- amorphous B0.8Ba0.2O1.4 on InGaAs2: ML-r²SCAN with hybrid band edges (remark: a learned potential made the glass; this method failed a lab check) conduction band discontinuity (barrier for electrons) 3.91 eV
- Si₀.₆Nb₀.₄O₁.₆N₀.₄/GaN: ML-r²SCAN with hybrid band edges (remark: a learned potential made the glass; this method failed a lab check) conduction band discontinuity (barrier for electrons) 1.32 eV
- Tm₀.₆Hf₀.₄O₁.₂₄N₀.₃₁/GaN: ML-r²SCAN with hybrid band edges (remark: a learned potential made the glass; this method failed a lab check; 4f levels left out) conduction band discontinuity (barrier for electrons) 1.33 eV
- Ti₀.₈Sm₀.₂O₁.₆₃N₀.₁₈/monolayer MoS₂: ML-r²SCAN with hybrid band edges (remark: a learned potential made the glass; this method failed a lab check; 4f levels left out) conduction band discontinuity (barrier for electrons) 0.96 eV
- Si₀.₁Hf₀.₉O₂/monolayer MoSe₂: ML-r²SCAN with hybrid band edges (remark: a learned potential made the glass; this method failed a lab check) conduction band discontinuity (barrier for electrons) 1.91 eV
- Al₀.₈Nb₀.₂O₁.₇/monolayer WS₂: ML-r²SCAN with hybrid band edges (remark: a learned potential made the glass; this method failed a lab check) conduction band discontinuity (barrier for electrons) 1.11 eV
- Hf₀.₇La₀.₃O₁.₃₅N₀.₃₄/4H-SiC: ML-r²SCAN with hybrid band edges (remark: a learned potential made the glass; this method failed a lab check) conduction band discontinuity (barrier for electrons) 0.31 eV
- amorphous Hf2Tm2O7 on monolayer WS2: ML-r²SCAN with hybrid band edges (remark: a learned potential made the glass; this method failed a lab check; 4f levels left out) conduction band discontinuity (barrier for electrons) 2.59 eV
- Ta₀.₉Ti₀.₁O₂.₄₅/monolayer WSe₂: ML-r²SCAN with hybrid band edges (remark: a learned potential made the glass; this method failed a lab check) conduction band discontinuity (barrier for electrons) 0.16 eV
- amorphous Ti0.6Hf0.4O1.45N0.36 on GaN: ML-r²SCAN with hybrid band edges (remark: a learned potential made the glass; this method failed a lab check) conduction band discontinuity (barrier for electrons) 0.46 eV
- Si₀.₉Sb₀.₁O₁.₂₅N₀.₅₃/4H-SiC: ML-r²SCAN with hybrid band edges (remark: a learned potential made the glass; this method failed a lab check) conduction band discontinuity (barrier for electrons) 1.81 eV
- Mg₀.₉Si₀.₁O₁.₅₅/4H-SiC: ML-r²SCAN with hybrid band edges (remark: a learned potential made the glass; this method failed a lab check) conduction band discontinuity (barrier for electrons) 0.61 eV